Estimates for ideal, clean interfaces

hexagonal TaB2(0001) on a hexagonal Zr(0001) substrate
functional: ML-predicted r2SCAN+rVV10
interface separation energy: 6.68 J m-2

P42/mnm IrO2(110) on Fd-3m YIr2(110)
functional: ML-predicted r2SCAN+rVV10
interface separation energy: 3.54 J m-2

CrB-type TaB(010) on a rhombohedral Bi2Te2Se(0001) substrate
functional: ML-predicted r2SCAN+rVV10
remark: this method failed a lab check: work of separation
interface separation energy: 2.09 J m-2

hexagonal MgB2(10-11) on a L12 VIr3(111) substrate
functional: ML-predicted r2SCAN+rVV10
interface separation energy: 3.69 J m-2

tetragonal CuAl2(110) on a cubic Cs2TeCl6(111) substrate
functional: ML-predicted r2SCAN+rVV10
remark: this method failed a lab check: work of separation
interface separation energy: 0.47 J m-2

cubic RuAl(110) on a cubic BaF2(110) substrate
functional: ML-predicted r2SCAN+rVV10
remark: this method failed a lab check: work of separation
interface separation energy: 0.67 J m-2

Cmcm InPO4(011) on Fm-3m SrTe(100)
functional: ML-predicted r2SCAN+rVV10
interface separation energy: 0.78 J m-2

F-43m ZnSe(110) on Cmce KO(110)
functional: ML-predicted r2SCAN+rVV10
interface separation energy: 0.44 J m-2